# Approximate values from a learned model (not first-principles results)

Within ML-DFT (r2SCAN), Hf3Pb2O5 (space group P63, #173) is found to have a plasma frequency of 3.8 eV.
LaCu2Ga (space group R-3m, #166) was studied in ML-DFT (r2SCAN), where its plasma frequency equals 4.9 eV.
ScAl3TlSb (space group P63/mmc) was studied in ML-DFT (r2SCAN), where its plasma frequency equals 4.2 eV.
Within ML-DFT (r2SCAN), MnPd9Cu2 (space group P4/mmm, #123) is found to have a plasma frequency of 5.2 eV.
Within ML-DFT (r2SCAN), Hf7Cr8Ge7As2 (space group Pnma, #62) is found to have a plasma frequency of 1.6 eV.
Sc8InS4 (space group I4/m) was studied in ML-DFT (r2SCAN), where its plasma frequency equals 2.0 eV.
Within ML-DFT (r2SCAN), La2RhPt3Al4 (space group P-4m2, #115) is found to have a plasma frequency of 3.9 eV.
ZrMo2B2 (space group P4/mbm, #127) was studied in ML-DFT (r2SCAN), where its plasma frequency equals 3.1 eV.
LaZrNi14 (space group Amm2, #38) was studied in ML-DFT (r2SCAN), where its plasma frequency equals 2.8 eV.
Within ML-DFT (r2SCAN), Zr3Ta6InSnC7 (space group Pmn21, #31) is found to have a plasma frequency of 3.1 eV.
Ba2NiPt4Sn3 (space group P-4m2) was studied in ML-DFT (r2SCAN), where its plasma frequency equals 3.5 eV.
Within ML-DFT (r2SCAN), YFeBMo4C3 (space group P21/m, #11) is found to have a plasma frequency of 2.3 eV.
Y3RuSb6 (space group P21, #4) was studied in ML-r2SCAN+rVV10, from the Fermi surface, where its mean plasma frequency equals 2.9 eV.
BaPt2SnSb (space group P21/m, #11) was studied in ML-DFT (r2SCAN), where its plasma frequency equals 4.1 eV.
LaMoAu2O5 (space group I4/mmm, #139) was studied in ML-DFT (r2SCAN), where its plasma frequency equals 2.6 eV.
FeGaSn14 (space group Amm2, #38) was studied in ML-DFT (r2SCAN), where its plasma frequency equals 4.3 eV.